Predictions of a model fitted to DFT for known or invented materials (not calculations):

ML-r2SCAN+rVV10 with HSE06 band edges run on Ba2SnTe2Se2 (space group P2_1/m), point defect Te_Se (remark: further charges may be stable) finished: donor level (0/+) above Ev = 0.01 eV
ML-DD-RSH-CAM run on CsOH·3H2O (space group P2_1/c), point defect Sr_Cs (remark: further charges may be stable) finished: donor level (0/+) above Ev = 8.59 eV
ML-HSE06 run on Ba3In2O6 (space group I4/mmm), point defect Se_O (remark: further charges may be stable) finished: donor level (0/+) above Ev = 0.59 eV
ML-r2SCAN+rVV10 with HSE06 band edges run on RbAg2TaS4 (space group Ama2), Ni on S's site (remark: further charges may be stable) finished: donor level (0/+) above Ev = 0.64 eV
ML-r2SCAN with HSE06 band edges run on ScInO3 (space group P63cm), O vacancy (remark: further charges may be stable) finished: donor level (0/+) above Ev = 2.99 eV
ML-r2SCAN with HSE06 band edges run on Zn2Si2BSb2As3 (space group Cc), point defect Si_Zn (remark: further charges may be stable) finished: donor level (0/+) above Ev = 0.87 eV
ML-DD-RSH-CAM run on Mg2GaNbN4 (space group Pmn2_1), point defect Si_Ga (remark: further charges may be stable) finished: donor level (0/+) above Ev = 4.04 eV
ML-r2SCAN with HSE06 band edges run on KIO4 (space group I41/a), F on O's site (remark: further charges may be stable) finished: donor level (0/+) above Ev = 2.42 eV